Learned estimates of DFT results for real and hypothetical materials

With ML-HSE06, we obtain for the (310) face of pyrochlore Tc2Dy2O7 (from the bulk band edges) (remark: 4f levels left out) an ionization energy of 5.62 eV.